cubic KMnF3(100)/monoclinic HfO2(111) by ML-r2SCAN+rVV10 with HSE06 band edges -> VBO (KMnF3 − HfO2) 0.99 eV